Surrogate-model predictions

surrogate HSE06 gives a C–Ge defect pair (CO–GeZr) in ordered Hf₀.₅Zr₀.₅O₂ (space group Pc, #7) (chemically ordered alloy) a binding energy of the complex for (C_O-Ge_Zr)⁻² formed from C_O⁻² + Ge_Zr⁰ (positive if bound) of 1.27 eV.
ML-HSE06 gives a Ti–Zn defect pair (TiLa–ZnLa) in hexagonal La₂O₃ (space group P-3m1, #164) a binding energy of the complex for (Ti_La-Zn_La)⁻⁴ formed from Ti_La⁻¹ + Zn_La⁻³ (positive if bound) of 0.17 eV.
ML-predicted r²SCAN predicts that diffusion of interstitial Co in 4H-SiC (space group P6₃mc, #186) (+3 charge state) has a migration barrier of 3.14 eV.
ML-HSE06 gives a Cd–Zn defect pair (CdSn–ZnSn) in rutile SnO₂ a binding energy of the complex for (Cd_Sn-Zn_Sn)⁰ formed from Cd_Sn⁰ + Zn_Sn⁰ (positive if bound) of 1.2 eV.
surrogate HSE06 gives a Mn–N defect pair (Mn_Al–Nᵢ) in corundum (Al₂O₃) a binding energy of the complex for (Mn_Al-Nᵢ)⁰ formed from Mn_Al⁰ + Nᵢ⁰ (positive if bound) of 1.19 eV.
ML-predicted HSE06 predicts that a F–Si defect pair (FO–SiO) in anatase TiO₂ (space group I4₁/amd, #141) (remark: shallow levels aren't counted) has a trap level Et − Ev (+1/0) of 3.11 eV.
ML-HSE06 predicts that a P–Zn defect pair (PO–ZnGa) in beta-Ga₂O₃ (space group C2/m, #12) (remark: shallow levels aren't counted) has a trap depth Ec − Et (+4/+2) of 2.23 eV.
surrogate r²SCAN predicts that diffusion of interstitial Ar in wurtzite AlN (space group P6₃mc, #186) (neutral) has a migration barrier of 0.99 eV.